Crystal	Symmetry	Theory	Resistivity times mean free path along best axis [×10⁻¹⁶ Ω m²]
Mg5Rh2Zn5	C2/m	ML-r2SCAN meta-GGA	12.5
AgNi3O2F6	P-3m1	ML-r2SCAN+U	69
FeRh2C	Cmmm	ML-r2SCAN meta-GGA	7.9
FePdIrO6	P-31c	ML-r2SCAN+U	43.2
Ca3HfCu4	Cmmm	ML-r2SCAN meta-GGA	12.0
VCu2Pd6	C2/m	ML-r2SCAN meta-GGA	14.2
AuZn2Mg	P2_1/m	ML-r2SCAN meta-GGA	9.9
Sc4Sb2TeSe	P2/m	ML-r2SCAN meta-GGA	16.9
Zn9Ga4CoIr7	P-1	ML-r2SCAN meta-GGA	17.4
ZrNiZn11	C2/m	ML-r2SCAN meta-GGA	12.2
BaScLa	R-3m	ML-r2SCAN+rVV10	25.5
Ba3Ni	P2/m	ML-r2SCAN meta-GGA	44.3
Nb2Cu3Al3	P-62m	ML-r2SCAN meta-GGA	18.1
La3Mg6ZrIn21Po3	Pm	ML-r2SCAN meta-GGA	20.6
V4CoPtC2	P-6m2	ML-r2SCAN meta-GGA	13.1
CaY2Ge6Ir9	P6/mmm	ML-r2SCAN meta-GGA	9.4
Rh3Zn2Al	P-3m1	ML-r2SCAN meta-GGA	9.9
YbAu4ZnPt2	R-3m	ML-r2SCAN meta-GGA	12.1
Sr3Ca12La	P4/mmm	ML-r2SCAN meta-GGA	31.1
SrLa10GaCu3Ge4Ir5	P-4m2	ML-r2SCAN meta-GGA	24.9
Zr3MnIr2	P4/mmm	ML-r2SCAN meta-GGA	10.1
Cr6Co6Pd7	Pmm2	ML-r2SCAN meta-GGA	12.4
CrMn4Al3	P4/mmm	ML-r2SCAN meta-GGA	11.8
AlNiPtRh	Pm	ML-r2SCAN meta-GGA	10.2